Surrogate-model predictions

1. Im-3m Fe(100) on Fm-3m Rh(100): ML-predicted r2SCAN+rVV10 work of separation (WoS) 4.8 J m⁻²
2. In(101) on Nb2O5(111) (B-type pentoxide structure): ML-predicted r2SCAN+rVV10 (remark: this method failed a lab check: a work of adhesion's change between two substrates) interfacial cleavage energy 0.5 J m⁻²
3. Pd(001)/HfC(001) interface: ML-predicted r2SCAN+rVV10 (remark: this method has passed no lab check, and failed one on pairs that react) interfacial cleavage energy 3.2 J m⁻²
4. monoclinic ScNbO₄(010) with a hexagonal BaNiO₃(112̄0) overlayer: ML-predicted r2SCAN+rVV10 work of separation (WoS) 1.4 J m⁻²
5. Pm-3m NbRh3(111) on Fdd2 PtF4(100): ML-predicted r2SCAN+rVV10 (remark: this method failed a lab check: work of separation) work of separation (WoS) 2.5 J m⁻²
6. rock-salt NaI(100) with a hexagonal Ta₅N₆(101̄0) overlayer: ML-predicted r2SCAN+rVV10 (remark: this method failed a lab check: work of separation) work of separation (WoS) 0.8 J m⁻²
7. Y(0001)/MoSi-terminated Mo₃Si(001) interface: ML-predicted r2SCAN+rVV10 (remark: this method has passed no lab check, and failed one on pairs that react) interfacial cleavage energy 3.2 J m⁻²
8. β-Mo₂N(101) with a TaN(112̄0) (P6̄2m) overlayer: ML-predicted r2SCAN+rVV10 work of separation (WoS) 3.7 J m⁻²
9. hexagonal Re(101̄0) with a cubic Ba₃SnO(100) overlayer: ML-predicted r2SCAN+rVV10 work of separation (WoS) 2.1 J m⁻²
10. cubic LuPd(110) with an AlB2-type YbSi₂(112̄0) overlayer: ML-predicted r2SCAN+rVV10 work of separation (WoS) 2 J m⁻²
11. cubic K₂SnCl₆(111) with a cubic Rb₂TeCl₆(111) overlayer: ML-predicted r2SCAN+rVV10 work of separation (WoS) 0.3 J m⁻²
12. cubic Ar(100) with an orthorhombic K₂Se₃(010) overlayer: ML-predicted r2SCAN+rVV10 work of separation (WoS) 0.1 J m⁻²